Values estimated by a neural network for known or invented materials.

ML-r2SCAN+rVV10 run on BaLa₅Bi₆ (C2/m) finished: ε_2 at 633 nm = 8
ML-r²SCAN run on MnFe₃Ge₈ (P4/mmm) finished: ε_2 at 633 nm = 25
ML-r²SCAN run on Ge3IrS (Cm) finished: ε_2 at 633 nm = 14
ML-r²SCAN run on ZrCo₂Pt (P4/mmm) finished: ε_2 at 633 nm = 37
ML-r²SCAN run on Nb₄CuCo₅ (P4/mmm) finished: ε_2 at 633 nm = 27
ML-r²SCAN run on TiZr₂C₃ (P3̄m1) finished: ε_2 at 633 nm = 15
ML-r²SCAN run on Hf₂ZrZnN (Cmcm) finished: ε_2 at 633 nm = 19
ML-r²SCAN run on Zr₅Ga₁₁ (P4mm) finished: ε_2 at 633 nm = 28
ML-r²SCAN run on Y₂Nd₂Ga₃ (C2/m) finished: ε_2 at 633 nm = 16
ML-r²SCAN run on Sc₂PtSn₃ (I4₁/amd) finished: ε_2 at 633 nm = 24
ML-r²SCAN run on CoAgAl (F4̄3m) finished: ε_2 at 633 nm = 16
ML-r²SCAN run on SrHoGa₂Mo (Pnma) finished: ε_2 at 633 nm = 19
ML-r²SCAN run on Ba2Te4AlSi3 (P-4m2) finished: ε_2 at 633 nm = 7
ML-r²SCAN run on PdAu₃In₃Sn₃ (P3m1) finished: ε_2 at 633 nm = 27
ML-r²SCAN run on MoHf₅N₆ (C2/m) finished: ε_2 at 633 nm = 16
ML-r²SCAN run on Sc₂CuZn (Fm3̄m) finished: ε_2 at 633 nm = 10
ML-r²SCAN run on Sr₂Rh₆P (Fm3̄m) finished: ε_2 at 633 nm = 15
ML-r²SCAN run on Sc₃RhZn₂ (P4/mmm) finished: ε_2 at 633 nm = 14
ML-r²SCAN run on ZrAgGa₂ (Amm2) finished: ε_2 at 633 nm = 22
ML-r²SCAN run on BaMg₉Cl₃ (C2/m) finished: ε_2 at 633 nm = 15
ML-r²SCAN run on AlCu₆HgAu₄ (P6̄m2) finished: ε_2 at 633 nm = 9
ML-r²SCAN run on La₃MgGa₃Ge₂ (P6̄2m) finished: ε_2 at 633 nm = 29
ML-r²SCAN run on La₂V₆Cu₄AgW₁₁ (P3m1) finished: ε_2 at 633 nm = 28
ML-r²SCAN run on Mg₁₀Sc₃In₂Pd₅ (Cc) finished: ε_2 at 633 nm = 16